Surrogate-model predictions

We ran ML-estimated r2SCAN meta-GGA on vacancy-mediated chlorine diffusion on the carbon sublattice in 4H-SiC (charge state +1) and found that its migration barrier is 4 eV.